Surrogate-model predictions

Calculations on the cubic CoSi₂(110)/tetragonal WSi₂(110) interface with ML-predicted r2SCAN+rVV10 yield a work of separation of 3.99 J/m². With ML-predicted r2SCAN+rVV10, we obtain for the trigonal Ni₂In₃(10-10)/hexagonal Ho(10-10) interface a work of separation of 3.07 J/m². Calculations on P63/mmc RhTe(10-10) on Fdd2 Au2O3(110) with ML-predicted r2SCAN+rVV10 (remark: this method failed a lab check: work of separation) yield a work of separation of 2.23 J/m². With ML-predicted r2SCAN+rVV10, we obtain for the cubic LaPt₂(111)/orthorhombic MgSiN₂(010) interface (remark: this method failed a lab check: work of separation) a work of separation of 2.04 J/m². With ML-predicted r2SCAN+rVV10, we obtain for the orthorhombic FeAl₆(001)/cubic Al(100) interface a work of separation of 1.86 J/m². Calculations on Im-3m Fe(110) on Fdd2 PtF4(010) with ML-predicted r2SCAN+rVV10 (remark: this method failed a lab check: work of separation) yield a work of separation of 3.13 J/m². Calculations on P6/mmm BaAg5(11-21) on Fm-3m Rh(110) with ML-predicted r2SCAN+rVV10 yield a work of separation of 2.83 J/m². Calculations on the cubic BaSe(100)/orthorhombic Si₂CN₄(100) interface with ML-predicted r2SCAN+rVV10 yield a work of separation of 0.76 J/m². With ML-predicted r2SCAN+rVV10, we obtain for P63/mmc MnBi(10-10) on Pm-3m Ti3AlN(110) a work of separation of 2.66 J/m². With ML-predicted r2SCAN+rVV10, we obtain for the tetragonal NbPd₃(001)/cubic TmIn₃(100) interface a work of separation of 3.41 J/m². With ML-predicted r2SCAN+rVV10, we obtain for Cd(0001) bonded to Al₂O₃(01−12) (corundum type) (remark: this method failed a lab check: a work of adhesion's change between two substrates) a work of separation of 0.56 J/m². With ML-predicted r2SCAN+rVV10, we obtain for the tetragonal PtS(110)/orthorhombic SrSi₆N₈(110) interface a work of separation of 2.29 J/m². With ML-predicted r2SCAN+rVV10, we obtain for P4/nmm Bi2OS2(001) on F-43m CdSe(100) a work of separation of 0.32 J/m². Calculations on AgMg(110) bonded to ZrO2-terminated cubic perovskite-structured BaZrO₃(001) with ML-predicted r2SCAN+rVV10 (remark: this method failed a lab check: a work of adhesion's change between two substrates) yield a work of separation of 0.93 J/m². With ML-predicted r2SCAN+rVV10, we obtain for Pm-3m HoHg(110) on Cmc21 Si2N2O(110) (remark: this method failed a lab check: work of separation) a work of separation of 2.5 J/m². With ML-predicted r2SCAN+rVV10, we obtain for AgMg(110) bonded to Al₂O₃(0001) (corundum type) (remark: this method failed a lab check: a work of adhesion's change between two substrates) a work of separation of 1.12 J/m². Calculations on the cubic Ge(110)/rhombohedral CuAlO₂(01-12) interface with ML-predicted r2SCAN+rVV10 yield a work of separation of 0.71 J/m². With ML-predicted r2SCAN+rVV10, we obtain for the tetragonal NbIr(110)/SiC(110) [F-43m] interface (remark: this method failed a lab check: work of separation) a work of separation of 4.25 J/m². With ML-predicted r2SCAN+rVV10, we obtain for the orthorhombic Cu₃Al(100)/cubic Mo(110) interface a work of separation of 4.05 J/m². With ML-predicted r2SCAN+rVV10, we obtain for Pt(111) bonded to fluorite-structured SrF₂(111) (remark: this method failed a lab check: a work of adhesion's change between two substrates) a work of separation of 0.58 J/m². Calculations on the hexagonal Ti(10-10)/tetragonal BAsO₄(100) interface with ML-predicted r2SCAN+rVV10 (remark: this method failed a lab check: work of separation) yield a work of separation of 4.08 J/m². Calculations on the trigonal HfTe₂(0001)/tetragonal RbAgO(110) interface with ML-predicted r2SCAN+rVV10 (remark: this method failed a lab check: work of separation) yield a work of separation of 0.36 J/m². With ML-predicted r2SCAN+rVV10, we obtain for Pm-3m CoAl(110) on P-3m1 Ag2F(01-11) a work of separation of 2.21 J/m². Calculations on the cubic ScPt₃(111)/rhombohedral NiS(11-20) interface with ML-predicted r2SCAN+rVV10 yield a work of separation of 2.27 J/m². Calculations on the cubic Ag(100)/rhombohedral KLaO₂(10-14) interface with ML-predicted r2SCAN+rVV10 (remark: this method failed a lab check: work of separation) yield a work of separation of 0.6 J/m². With ML-predicted r2SCAN+rVV10, we obtain for the tetragonal TaRu(101)/orthorhombic Cu₃Al(100) interface a work of separation of 3.99 J/m². With ML-predicted r2SCAN+rVV10, we obtain for the rhombohedral RbTmS₂(10-11)/orthorhombic BaBr₂(101) interface a work of separation of 0.58 J/m². Calculations on the orthorhombic ZnSb(010)/tetragonal Sr₂TiO₄(001) interface with ML-predicted r2SCAN+rVV10 yield a work of separation of 0.44 J/m². Calculations on Be(0001) bonded to tugarinovite-structured WO₂(111) with ML-predicted r2SCAN+rVV10 (remark: this method has passed no lab check, and failed one on pairs that react) yield a work of separation of 1.68 J/m². Calculations on the cubic BaMoO₃(100)/cubic SrS(100) interface with ML-predicted r2SCAN+rVV10 (remark: this method failed a lab check: work of separation) yield a work of separation of 0.85 J/m². With ML-predicted r2SCAN+rVV10, we obtain for the hexagonal Cr₂AlC(0001)/rhombohedral TeO₃(0001) interface (remark: this method failed a lab check: work of separation) a work of separation of 6.62 J/m². Calculations on I4/mmm Sr2ZnN2(001) on R-3m KBiS2(11-20) with ML-predicted r2SCAN+rVV10 yield a work of separation of 0.48 J/m².